Predictions of a model fitted to DFT (not simulated directly)

- trigonal Be$_4$MgSe$_5$ in P3m1, no. 156: ML-r2SCAN+rVV10 shifted to the HSE06 gap theoretical maximum power conversion efficiency of a 0.5 μm thick solar cell from direct absorption 0 %
- monoclinic O$_6$PuTl$_5$ in C2/m, no. 12: ML-r2SCAN shifted to the HSE06 gap theoretical maximum power conversion efficiency of a 0.5 μm thick solar cell from direct absorption 13 %
- monoclinic Ba$_3$F$_{14}$Hf$_2$ in C2/c, no. 15: ML-r2SCAN shifted to the HSE06 gap theoretical maximum power conversion efficiency of a 0.5 μm thick solar cell from direct absorption 0 %
- rhombohedral Al$_8$As$_7$BiS$_8$Zn$_8$ in R3m, no. 160: ML-r2SCAN shifted to the HSE06 gap theoretical maximum power conversion efficiency of a 0.5 μm thick solar cell from direct absorption 14 %
- Y2Ga26MoH28O21 in P63/mmc: ML-r2SCAN+rVV10 shifted to the HSE06 gap theoretical maximum power conversion efficiency of a 0.5 μm thick solar cell from direct absorption 11 %
- triclinic Ag$_5$Ba$_2$GdS$_6$ in P$\bar{1}$, no. 2: ML-r2SCAN shifted to the HSE06 gap theoretical maximum power conversion efficiency of a 0.5 μm thick solar cell from direct absorption 10 %
- Mn2FeI6 in C2/m: ML-r2SCAN+U+rVV10 shifted to the HSE06 gap theoretical maximum power conversion efficiency of a 0.5 μm thick solar cell from direct absorption 2 %
- triclinic Br$_8$ClK$_2$NpPb$_2$ in P$\bar{1}$, no. 2: ML-r2SCAN+rVV10 shifted to the HSE06 gap theoretical maximum power conversion efficiency of a 0.5 μm thick solar cell from direct absorption 1 %
- hexagonal H$_{13}$Mg$_4$RbZn$_2$ in P6$_3$/mmc, no. 194: ML-r2SCAN shifted to the HSE06 gap theoretical maximum power conversion efficiency of a 0.5 μm thick solar cell from direct absorption 0 %
- monoclinic B$_2$Ca$_3$O$_6$ in C2/m, no. 12: ML-r2SCAN shifted to the HSE06 gap theoretical maximum power conversion efficiency of a 0.5 μm thick solar cell from direct absorption 0 %
- monoclinic H$_{14}$OSi$_{18}$ in P2$_1$, no. 4: ML-r2SCAN+rVV10 shifted to the HSE06 gap theoretical maximum power conversion efficiency of a 0.5 μm thick solar cell from direct absorption 12 %
- triclinic H$_{15}$I$_3$In$_{14}$O$_4$ in P$\bar{1}$, no. 2: ML-r2SCAN+rVV10 shifted to the HSE06 gap theoretical maximum power conversion efficiency of a 0.5 μm thick solar cell from direct absorption 18 %